Surrogate-model predictions

* Im-3m W(110) on P63/mmc SrCuAs(10-10): estimated r2SCAN+rVV10 (remark: this method failed a lab check: work of separation) work of interfacial separation 2.1 J/m^2
* cubic Rb2O(110)/scheelite-type CaZnF4(101) stack: estimated r2SCAN+rVV10 work of interfacial separation 1.2 J/m^2
* rhombohedral LiPb(01-12)/orthorhombic YAlO3(100) stack: estimated r2SCAN+rVV10 (remark: this method failed a lab check: work of separation) work of interfacial separation 1.3 J/m^2
* orthorhombic FeAl6(100)/tetragonal Ba2Nb5O9(001) stack: estimated r2SCAN+rVV10 work of interfacial separation 1.5 J/m^2
* tetragonal Hf2Si(211)/fcc Cu(100) stack: estimated r2SCAN+rVV10 work of interfacial separation 3.6 J/m^2
* NiAl(110) on a MgWO4(−111) substrate: estimated r2SCAN+rVV10 (remark: this method failed a lab check: a work of adhesion's change between two substrates) work of separation (WoS) 0.9 J/m^2
* orthorhombic TiSi(210)/ε-ZnO2H2(101) stack: estimated r2SCAN+rVV10 (remark: this method failed a lab check: work of separation) work of interfacial separation 1.1 J/m^2
* A15 Nb3Te(110)/orthorhombic Ru2Si(100) stack: estimated r2SCAN+rVV10 work of interfacial separation 5.9 J/m^2
* I4/mmm TaNi2(112) on P63/mmc LiO(10-12): estimated r2SCAN+rVV10 (remark: this method failed a lab check: work of separation) work of interfacial separation 5.6 J/m^2
* cubic Si(110)/tetragonal BiOF(001) stack: estimated r2SCAN+rVV10 work of interfacial separation 1 J/m^2
* Pnnm Zr2Se(110) on Pnma GeS(001): estimated r2SCAN+rVV10 (remark: this method failed a lab check: work of separation) work of interfacial separation 2.6 J/m^2
* Fm-3m TiC(100) on Fm-3m HoN(100): estimated r2SCAN+rVV10 (remark: this method failed a lab check: work of separation) work of interfacial separation 1.3 J/m^2
* cubic ScAl3(111)/L12 ScRh3(110) stack: estimated r2SCAN+rVV10 work of interfacial separation 4.5 J/m^2
* Pm-3m Ba3SnO(110) on Pm-3m ZrIr3(100): estimated r2SCAN+rVV10 work of interfacial separation 2.2 J/m^2
* Fm-3m Ir(110) on P42/mnm MoO2(100): estimated r2SCAN+rVV10 work of interfacial separation 2.7 J/m^2
* Fm-3m GeTe(100) on P4/nmm BaHfN2(001): estimated r2SCAN+rVV10 work of interfacial separation 0.7 J/m^2
* hexagonal Ti2InN(0001)/monoclinic TaTe2(20-1) stack: estimated r2SCAN+rVV10 work of interfacial separation 2 J/m^2
* tetragonal TaMoN(001)/orthorhombic AlGaN2(110) [wurtzite (10-10)] stack: estimated r2SCAN+rVV10 (remark: this method failed a lab check: work of separation) work of interfacial separation 1.9 J/m^2
* tetragonal Pd4S(001)/cubic Ta3Al2C(100) stack: estimated r2SCAN+rVV10 work of interfacial separation 5.3 J/m^2
* NiAl(110) on a RuO2(101) substrate: estimated r2SCAN+rVV10 (remark: this method has passed no lab check, and failed one on pairs that react) work of separation (WoS) 3 J/m^2
* orthorhombic Fe3Al2Si4(010)/cubic SrMg(110) stack: estimated r2SCAN+rVV10 work of interfacial separation 2.2 J/m^2
* Fm-3m TbAs(100) on Fm-3m CaF2(110): estimated r2SCAN+rVV10 (remark: this method failed a lab check: work of separation) work of interfacial separation 0.6 J/m^2
* hexagonal Ta4AlC3(0001)/cubic Mo3Ge(100) stack: estimated r2SCAN+rVV10 work of interfacial separation 4.4 J/m^2
* Ta(110) on an OsB2(210) substrate: estimated r2SCAN+rVV10 (remark: this method has passed no lab check, and failed one on pairs that react) work of separation (WoS) 5 J/m^2